Estimates from a network trained on simulations for real and hypothetical materials.

When orthorhombic BiAsO₄ (Imma, orthorhombic) is calculated with ML-r²SCAN+U and HSE06, the electronic permittivity is 4.16.

When leiteite ZnAs₂O₄ is calculated with ML-r2SCAN, the electronic permittivity by r2SCAN is 3.66.

We ran ML-r2SCAN on cubic CsH (Fm-3m, cubic) and found that its electronic permittivity by r2SCAN is 2.91.

We ran ML-r²SCAN and HSE06 on BaCu6Re3HCl19 (F222) and found that its electronic permittivity is 3.86.

When orthorhombic BaCaMnSe₃ (Cmcm, orthorhombic) is calculated with ML-r²SCAN+rVV10 and HSE06, the electronic permittivity is 5.25.

We ran ML-HSE06 on triclinic RbPoO₂(OH) (P-1, triclinic) and found that its electronic permittivity is 3.17.

When monoclinic Zn₆As₂SN₆O (Cm, monoclinic) is calculated with ML-r2SCAN, the electronic permittivity is 5.67.

When MgZn2Cd2NiF12 (Cm) is calculated with ML-HSE06, the electronic permittivity is 2.28.

When orthorhombic Tm₃Sc₃CuN₂O₁₅ (Pnma, orthorhombic) is calculated with ML-r²SCAN+U, the electronic permittivity is 4.13.

We ran ML-r²SCAN and r²SCAN+rVV10 on monoclinic Rb₃Li₂HfAuS₇ (C2/m, monoclinic) and found that its electronic permittivity is 4.77.

We ran ML-r2SCAN on hexagonal ScNb₃O₆ (P-62m, hexagonal) and found that its electronic permittivity is 9.5.

We ran ML-HSE06 on monoclinic Ga₂FeNi₆BiIr₂O₁₈ (C2/c, monoclinic) and found that its electronic permittivity is 7.44.

We ran ML-r2SCAN on rocksaline MgMoN₂ and found that its electronic permittivity by r2SCAN is 11.4.

We ran ML-HSE06 on trigonal InAs₃F₁₈ (P-3c1, trigonal) and found that its electronic permittivity is 1.99.

When orthorhombic Ti₃SiO₆ (P2₁2₁2₁, orthorhombic) is calculated with ML-HSE06, the electronic permittivity is 5.37.

We ran ML-r2SCAN on trigonal Li₃LaSb₂ (P-3m1, trigonal) and found that its electronic permittivity is 13.4.